Estimates, from a fitted model

Columns: ML-estimated static dielectric constant; ML-estimated Debye temperature θ_D [K]; ML-estimated linear thermal expansion coefficient [10⁻⁶ K⁻¹]
SmNbSiO6 | 22 489 6.5
Sr3PN | 36 325 12.2
BaLi2Sb2O7 | 14 438 14.0
Ge0.37Pb0.63Se (Fm-3m, cubic) | 200 179 18.4
Li3TaB0.038V0.038O4.115 (C2/c, monoclinic) | 16 487 18.9
Ca0.2Sr0.8MnO3 | 43 531 11.2
Na2Ru(BrO3)6 | 7.6 239 34.1
CaHf4Zn3O12 | 29 470 7.9
Be0.67Mg0.33O | 9 1031 8.0
La2MnHfO6 | 26 406 8.4
SrAlGaO4 | 9 439 8.2
Ba2Mn3SnGe2O11 | 12 385 9.2
Hf6Mn3Sn2Pb3O22 | 39 379 7.6
Li1.94Cu0.06W2Se7 | 12 167 16.9
PrHoO3 (Pnma, orthorhombic) | 24 406 9.2
Na0.9K0.1Br | 6.1 212 41.6
Ti2N2O | 43 628 7.2
CeNiS3 | 20 319 14.2
GaO6Pr3 | 16 385 10.2
Ba3NdNb3O12 | 43 385 11.8
NdLi2BO4 (P21/c, monoclinic) | 13 520 14.0
Ba3CrCl9 | 8 202 24.8
NaPH4O5 | 5.3 423 25.3
Zn2B5BrO9 | 7.1 644 7.8
PbZr0.15Ti0.85O3 (P4mm, tetragonal) | 140 312 6.4
Mg2Ta0.6Nb0.4N3 | 52 586 9.4
Rb2KI4(H2O)2 | 6.1 131 35.2
SrCdAs2S7 | 11 226 13.7
Ba3LaSb3O12 | 17 388 10.9
Li2CuTa2O7 | 20 442 10.6
Rb2BTeP3O13 | 6.0 360 17.7
ZnCS3 | 10 267 15.8